Formula & Space group & Case & Method & Remark & Result \\
\hline
Tb$_2$BiInO$_7$ & Imma & - & ML-r2SCAN & - & conduction-band effective mass 0.42 mₑ \\
Bi$_2$TiBSe(0001) surface & P6$_3$/mmc & - & ML-r2SCAN & - & specific surface energy 0.10 J m-2 \\
Sc2Pb3 & Fdd2 & (151) surface & ML-r2SCAN & - & specific surface energy 0.66 J m-2 \\
Ho$_{24}$RhSm$_7$Se$_{48}$ & Cm & - & ML-r2SCAN+rVV10 & 4f levels left out & estimated bandgap 0.89 eV \\
cation-ordered rock-salt Li$_3$NbO$_4$(110)/cubic BP(110) & - & - & ML-r2SCAN+rVV10 with HSE06 band edges & - & valence band offset (Li$_3$NbO$_4$ relative to BP) -2.92 eV \\
MnV$_2$As$_2$O$_{11}$ & I$\bar{4}$2d & - & ML-r2SCANh & - & static relative permittivity 10.4 \\
Ba0.5Sr0.5Hf0.75Ti0.25O3/KNbO3 on SrSnO3(001) & - & - & an ML model of a dielectric-dependent hybrid+SOC & this method failed a lab check & valence band offset (Ba$_{0.5}$Sr$_{0.5}$Hf$_{0.75}$Ti$_{0.25}$O$_3$ relative to KNbO$_3$) -0.41 eV \\
junction between Mg$_{0.1875}$Zn$_{0.8125}$O and Mg$_{0.25}$Cd$_{0.25}$Zn$_{0.5}$O (substrate: GaN(0001)) & - & - & ML-HSE06+SOC & this method failed a lab check & conduction band offset (Mg$_{0.25}$Cd$_{0.25}$Zn$_{0.5}$O relative to Mg$_{0.1875}$Zn$_{0.8125}$O) -0.51 eV \\
Ra5YO6 & Pmmn & - & ML-HSE06 & - & estimated bandgap 0.00 eV \\
ZrC on ZnTe(110) & - & - & ML-r2SCAN & - & γ$_{int}$ 0.57 J m-2 \\
Li$_2$ScO$_4$ & C2/c & - & ML-r2SCAN+U & - & shear modulus of elasticity 48.1 GPa \\
Cd$_2$SiPb$_2$S$_5$(121) surface & P1 & from the bulk band edges & ML-HSE06 & - & ionization potential 5.45 eV \\
SrZnPF & P4/nmm & Co replacing Zn & ML-r2SCAN with HSE06 band edges & further charges may be stable & acceptor ionization energy (0/−1) 1.05 eV \\
LiZnIrH$_6$ & F$\bar{4}$3m & - & ML-r2SCAN & - & conduction-band effective mass 0.51 mₑ \\
MnGe$_3$O$_8$ & Cmmm & - & ML-r2SCAN & - & estimated bandgap 1.63 eV \\
Tl$_2$SeCl$_4$ & I4/mmm & - & ML-HSEsol & without LO-TO splitting & highest Γ-point phonon frequency 284 cm^-1 \\